Predictions of a model fitted to DFT for materials that may not exist.

Calculations on InRuGe (space group #189) with ML-r2SCAN meta-GGA yield a states at the Fermi level of 0.372 per eV per atom. Calculations on Ag3Hf2S11 (space group #15) with ML-r2SCAN+rVV10 yield an electron density of states mass of 3.3 m_e. With ML-r2SCAN+U, we obtain for LaNi7O12 (space group #204) an interband ε2 (2 eV) of 5.70. Calculations on Ag2HgSBr2 (space group Cmc21) with ML-r2SCAN+rVV10 yield an elastic constant (C66) of 4.9 GPa. Calculations on ZrZn2Ir2Ru2 (space group #216) with ML-r2SCAN meta-GGA yield a daylight through a 10 nm film of 19.8 %. Calculations on TlVLi2Cl6 (space group R-3) with ML-r2SCAN+rVV10 yield a hole mass (in the ab plane) of 3.3 m_e. Calculations on CaInNbO5 (space group C2/c) with ML-r2SCAN shifted to the HSE06 gap yield a Abbe number of 26.8. Calculations on Ho4Ir7Ge6 (space group #229) with ML-r2SCAN meta-GGA yield an interband ε2 (1 eV) of 7.4. With ML-r2SCAN meta-GGA, we obtain for Ni2PbGa (space group #11) an elastic constant (C33) of 140 GPa. With ML-r2SCAN+rVV10, we obtain for C15H15O2RuS (space group P-1) a cohesive energy of 5.01 eV/atom. With ML-r2SCAN+rVV10 shifted to the HSE06 gap, we obtain for RaRuI6 (space group #15) a birefringence at 589 nm of 0.56. Calculations on Ni2(SeO4)3 (space group #148) with ML-r2SCAN+U shifted to the HSE06 gap yield a refractive index at 589 nm (across c) of 1.74. With ML-r2SCAN meta-GGA, we obtain for Ba2InNi2Bi12Ru3 (space group Immm) an elastic constant (C12) of 36 GPa. With ML-r2SCAN+rVV10, we obtain for Ba6OSe3Te2 (space group #100) an electron density of states mass of 0.68 m_e. Calculations on AgGaCl4 (space group #82) with ML-r2SCAN+rVV10 yield an estimated least direct gap of 3.68 eV. Calculations on Ca2Ni6Sb5 (space group I4/mmm) with ML-r2SCAN meta-GGA yield an interband ε2 (3 eV) of 8.8.